Estimated by a model fitted to DFT

{"compound": "4H-SiC", "system": "complex of the Ga-on-C substitution and substitutional B on the Si site at nearest-neighbour separation", "method": "estimated HSE06", "remark": "shallow levels aren't counted", "transition level above valence band (0/-1) [eV]": 1.38}
{"compound": "monoclinic HfO2", "space_group": "P21/c", "system": "1NN complex of the B_Hf substitutional defect with Sn occupying one Hf site", "method": "surrogate HSE06", "equilibrium binding energy at the host's own trapped hole's level [eV]": 0.35}
{"compound": "monoclinic ZrO2", "space_group": "P21/c", "system": "complex of the In-on-Zr substitution and the Ti-on-Zr substitution at nearest-neighbour separation", "method": "ML-estimated HSE06", "remark": "shallow levels aren't counted", "thermodynamic charge transition level (+1/0) from the valence band [eV]": 0.49}
{"compound": "wurtzite GaN", "space_group": "P63mc", "system": "B at a Ga site next to a Re_Ga substitution", "method": "estimated HSE06", "energy gain upon B_Ga(0) + Re_Ga(+3) → B_Ga–Re_Ga(+3) [eV]": 0.26}
{"compound": "wurtzite AlN", "space_group": "P63mc", "system": "Li_Al-Sn_Al pair", "method": "ML-estimated HSE06", "binding energy evaluated at mid-gap [eV]": 1.21}
{"compound": "α-Al2O3", "space_group": "R-3c", "system": "F on O's site next to S on O's site", "method": "ML-predicted HSE06", "remark": "shallow levels aren't counted", "thermodynamic +1/-1 level above the valence band [eV]": 7.26}